Calculated results with some random noise added

Task: estimate the approximate HSE06 result for S on O's site next to Zr on Si's site in alpha-quartz SiO2 (space group P3221) (remark: the host may rearrange around S_O–Zr_Si(+2)).
Answer: charge-state transition level (2+/1+) referenced to the VBM 1.24 eV

Q: What does approximate r²SCAN give for diffusion of interstitial chromium in boron nitride (space group F-43m, no. 216) (zinc-blende, charge state 0) (remark: At the highest saddle the closed shell isn't the lowest electronic state)?
A: The 3D migration energy barrier Em is 4.6 eV.

Task: estimate the approximate HSE06 result for a nearest-neighbor V_In–V_P pair in indium phosphide (remark: v_In can rearrange into a lower defect).
Answer: pair binding energy ((V_In-V_P)²⁻ formed from V_In³⁻ + V_P¹⁺, positive means attraction) 2.32 eV

Q: What does approximate HSE06 give for a nearest-neighbor Li_Be–Li_Be pair in bromellite (beryllium oxide)?
A: The pair binding energy (Fermi level at the valence band maximum, positive means attraction) is 0.24 eV.

Q: What does approximate HSE06 give for a nearest-neighbor N_Si–Ni_i pair in silicon (remark: the host may rearrange around N_Si–Ni_i(0); the host may rearrange around N_Si–Ni_i(-1))?
A: The charge-state transition level (0/1−) under the CBM is 0.21 eV.

Task: estimate the approximate HSE06 result for a nearest-neighbor C_O–Zr_Ga pair in monoclinic gallium oxide.
Answer: pair binding energy (neutral pair from neutral constituents, positive means attraction) 0.48 eV

Q: What does approximate r²SCAN give for diffusion of interstitial phosphorus in lanthanum oxide (space group P-3m1, no. 164) (hexagonal, charge state +5) (remark: The lowest form's or the saddle's largest moves, in the smaller cell and then in HSE06, add up to over 0.8 Å, so HSE06's value is less sure)?
A: The E_mig within the (0 0 1) plane is 2.65 eV.

Task: estimate the approximate HSE06 result for a nearest-neighbor C_O–Y_Al pair in α-alumina (space group R-3c, no. 167) (remark: C_O–Y_Al(+4) may not be converged; the host may rearrange around C_O–Y_Al(+4); C_O(+4) may not be converged).
Answer: pair binding energy ((C_O-Y_Al)⁴⁺ formed from C_O⁴⁺ + Y_Al⁰, positive means attraction) 1.33 eV

Task: estimate the approximate HSE06 result for C migration by the vacancy mechanism in HfO2 (space group Pca21) (polar orthorhombic, on O's site, paired with a vacancy of O, charge 0).
Answer: energy barrier for migration along [0 0 1] 1.3 eV

Task: estimate the approximate HSE06 result for Hf migration by the interstitial mechanism in ZrO2 (space group P21/c) (monoclinic, charge +4).
Answer: energy barrier for migration along [1 0 0] 1.35 eV

Task: estimate the approximate HSE06 result for vanadium incorporated on the silicon sublattice neighboring a silicon vacancy in 4H-silicon carbide (remark: vanadium_Si–v_Si(0) can rearrange into a lower defect; vanadium_Si–v_Si can rearrange into a lower defect; v_Si can rearrange into a lower defect).
Answer: pair binding energy (neutral pair from neutral constituents, positive means attraction) 1.26 eV

Q: What does approximate HSE06 give for B on C's site next to Mg on C's site in C (space group Fd-3m)?
A: The charge-state transition level (0/1−) under the CBM is 3.05 eV.

Task: estimate the approximate HSE06 result for La on Zr's site next to Si on Hf's site in HfZrO4 (space group Pc) (an ordered alloy) (remark: the host may rearrange around La_Zr–Si_Hf(+1)).
Answer: pair binding energy ((La_Zr-Si_Hf)¹⁺ formed from La_Zr⁰ + Si_Hf¹⁺, positive means attraction) 0.78 eV

Q: What does approximate r²SCAN give for La migration by the interstitial mechanism in ZnTe (space group F-43m) (zinc-blende, charge +3) (remark: The r2SCAN search in the smaller supercell gave a path whose top lies 0.3 eV above this path's highest saddle in that same cell)?
A: The 3D migration energy barrier Em is 0.41 eV.

Task: estimate the approximate HSE06 result for a nearest-neighbor C_Ga–H_i pair in gallium nitride.
Answer: charge-state transition level (2+/0) referenced to the VBM 2.52 eV

Q: What does approximate HSE06 give for a nearest-neighbor C_N–Mg_Al pair in aluminum nitride (remark: C_N–Mg_Al(+4) can rearrange into a lower defect; C_N–Mg_Al(+4) may not be converged)?
A: The charge-state transition level (4+/0) referenced to the VBM is 0.7 eV.

Q: What does approximate HSE06 give for a nearest-neighbor Mg_Zn–H_i pair in zinc oxide?
A: The pair binding energy (Fermi level in the middle of the gap, positive means attraction) is 0.02 eV.

Q: What does approximate HSE06 give for a nearest-neighbor Sn_Ga–Sn_In pair in IGZO (space group P2/m, no. 10) (ordered alloy structure)?
A: The pair binding energy ((Sn_Ga-Sn_In)²⁺ formed from Sn_Ga¹⁺ + Sn_In¹⁺, positive means attraction) is -0.37 eV.

Task: estimate the approximate HSE06 result for a nearest-neighbor N_Se–O_Se pair in 2H-tungsten diselenide.
Answer: charge-state transition level (0/1−) referenced to the VBM 0.17 eV

Task: estimate the approximate HSE06 result for a nearest-neighbor Se_As–Te_As pair in gallium arsenide.
Answer: pair binding energy (neutral pair from neutral constituents, positive means attraction) -0.18 eV

Q: What does approximate HSE06 give for a nearest-neighbor Al_Si–Mg_Si pair in β-silicon nitride?
A: The charge-state transition level (2−/3−) referenced to the VBM is 2.96 eV.